the As(0001)/Sr2Sn(001) interface was studied in ML-r2SCAN+rVV10 (remark: this method failed a lab check), where its work of separation equals 0.82 J/m². Within ML-DFT-r2SCAN, a PbY electrode on a-HfSiO4 (remark: a learned potential made the glass; this method failed a lab check) is found to have an effective work function of 3.70 eV. BaRh2Ge2 (P4/nmm) was studied in ML-r2SCAN, quasi-harmonic to first order, where its mean linear thermal expansion at 300 K by r2SCAN equals 12.7 10⁻⁶/K. Tc solute in Ag at 750 K was studied in ML-DFT-r2SCAN, where its free energy of segregation to grain boundaries equals -0.03 eV. Within ML-DFT-r2SCAN, LiBe4P3 (Cmcm) (temperature: 300 K) is found to have an isotopically pure lattice thermal conductivity of 10.5 W/(m K). Within ML-r2SCAN+rVV10, the YOF(0001)/ZnO(11-20) interface (remark: this method failed a lab check) is found to have a work of separation of 0.81 J/m². a stack of two CrZnTeO6 monolayers was studied in ML-r2SCAN+rVV10 (remark: this method failed a lab check), where its work of separation equals 0.504 J/m². CoGeSeTc (P4/mmm) was studied in ML-DFT-HSE06, where its estimated band gap equals 0.00 eV. Within ML-r2SCAN, quasi-harmonic to first order, Mo2Ti2C3 (C2/m) is found to have a mean linear thermal expansion at 300 K by r2SCAN of 5.4 10⁻⁶/K. a-GeO2-Al2O3-Ta2O5-Y2O3 (23.1 mol% Al2O3, 16.9 mol% Ta2O5 and 13.8 mol% Y2O3, balance GeO2) was studied in ML-DFT-r2SCAN (remark: a learned potential made the glass), where its estimated gap with tail states equals 3.99 eV. Within ML-DFT-r2SCAN, amorphous Zr79W17Ge4 alloy (remark: a learned potential made the glass; the modulus is about 15% above a fully relaxed glass's) is found to have a Young's modulus of 77 GPa. Within ML-r2SCAN+rVV10, a-ZrO2-SrO-La2O3-P2O5 (32.2 mol% SrO, 6.7 mol% La2O3 and 4.4 mol% P2O5, balance ZrO2) (remark: a learned potential made the glass) is found to have a density of 4.97 g/cm³. the NaCl(100)/SrS2(001) heterojunction was studied in ML-r2SCAN+rVV10 with HSE06 band edges, where its valence offset (film less substrate) equals -1.66 eV. Within ML-r2SCAN+rVV10, the BaMg2As2(0001)/ScTaO4(010) interface (remark: this method failed a lab check) is found to have a work of separation of 0.96 J/m². Within ML-r2SCAN with HSE06's shift, a-Se37Ge32Si31 (remark: a learned potential made the glass; this method failed a lab check) is found to have an estimated Tauc gap of 1.08 eV. The (10-1) surface of MoRuAs2 (P21) was studied in ML-DFT-r2SCAN, where its work function equals 4.89 eV. Within ML-DFT-r2SCAN, a-B2O3-SiO2 (37.4 mol% SiO2, balance B2O3) (remark: a learned potential made the glass) is found to have a static dielectric constant of 3.64. Within ML-r2SCAN+rVV10, a (11-20)-oriented surface of Cs3NbTe3Se (R3m) is found to have an ionization energy of 3.97 eV. Mg4Ru2GeRh (P-6m2) was studied in ML-DFT-r2SCAN, where its plasma frequency equals 4.26 eV. Within ML-DFT-r2SCAN, Zn2Fe6Ru25Pt7 (P4/mbm) is found to have a formation energy of -0.01 eV per atom. a-Al0.4La0.32Si0.28O0.74N0.6 was studied in ML-r2SCAN+rVV10 (remark: a learned potential made the glass), where its formation energy equals -2.45 eV/atom. Within ML-DFT-r2SCAN, the (0001) surface of AlZn3 (P63/mmc) is found to have an adsorption energy of CO by r2SCAN of -0.37 eV. lithium monosilicide (Fd-3m) was studied in ML-DFT-r2SCAN, where its estimated band gap equals 0.00 eV. the BaMg2Sb2(0001)/CuBS2(101) heterojunction was studied in ML-r2SCAN+rVV10 with HSE06 band edges, where its valence offset (film less substrate) equals 0.75 eV. lead(II) molybdate (P2_1) was studied in ML-DFT-r2SCAN, where its bulk modulus equals 40.1 GPa. A (10-11)-oriented surface of Mg5TaZn2GaAu (R3m) was studied in ML-r2SCAN+rVV10, where its surface energy equals 1.15 J/m². Mg8CrOs2RuO12 (P1) was studied in ML-DFT-HSE06, where its estimated band gap equals 1.38 eV. Within ML-r2SCAN+U, Hf3W(PO4)6 (R3) is found to have a hole mass of 17.9 m_e. R3m GeTe(11-20) on I41/amd WB(001) was studied in ML-r2SCAN+rVV10 (remark: this method failed a lab check), where its work of separation equals 1.56 J/m². Na3Sr2NbO6 (Cc) was studied in ML-PBE0, where its electronic permittivity equals 3.16. Within ML-r2SCAN+rVV10, Mo(110) on a N-terminated tungsten carbide-structured TaN(10−12) substrate (remark: this method failed a lab check) is found to have a work of separation of 3.68 J/m². HfO(SeO3) (Pnma) was studied in ML-r2SCAN+rVV10, where its formation energy equals -2.32 eV per atom.